Machine-learning estimates, not calculations

| compound | method | remark | interfacial work of separation [J m-2] |
|---|---|---|---|
| orthorhombic dimolybdenum carbide (010)/hexagonal niobium diselenide (0001) | surrogate r2SCAN+rVV10 | - | 2.06 |
| Fm-3m ThN(100) on P212121 BaSiO3(001) | surrogate r2SCAN+rVV10 | this method failed a lab check: work of separation | 0.98 |
| half-Heusler lithium zinc nitride (110)/CaFe2O4-type strontium indate (101) | surrogate r2SCAN+rVV10 | - | 1.5 |
| Imma BaPbO3(100) on Ima2 Ca2Al2O5(010) | surrogate r2SCAN+rVV10 | - | 1.79 |
| orthorhombic potassium cuprate(III) (010)/orthorhombic AlInN2 (010) [wurtzite (10-10)] | surrogate r2SCAN+rVV10 | - | 0.53 |
| L21 Co2FeAl (111)/orthorhombic palladium monogermanide (111) | surrogate r2SCAN+rVV10 | - | 3.56 |
| tantalum nitride (10-10) (P-62m)/wurtz-stannite Cu2CdSiS4 (110) | surrogate r2SCAN+rVV10 | this method failed a lab check: work of separation | 1.91 |
| hexagonal aluminum diboride (0001)/tetragonal InGaSb2 (001) [zincblende (100)] | surrogate r2SCAN+rVV10 | this method failed a lab check: work of separation | 1.04 |
| monoclinic Ag2ZnSiO4 (010)/orthorhombic Gd3GaO6 (110) | surrogate r2SCAN+rVV10 | - | 1.86 |
| orthorhombic ZrPtGe (001)/hexagonal zinc sulfide (0001)A | surrogate r2SCAN+rVV10 | this method failed a lab check: work of separation | 1.94 |
| titanium aluminide (101)/B-type pentoxide-type niobium pentoxide (110) stack | surrogate r2SCAN+rVV10 | this method failed a lab check: a work of adhesion's change between two substrates | 2.18 |
| rhombohedral PdCoO2 (0001)/β-Mg2V2O7 (010) | surrogate r2SCAN+rVV10 | this method failed a lab check: work of separation | 1.8 |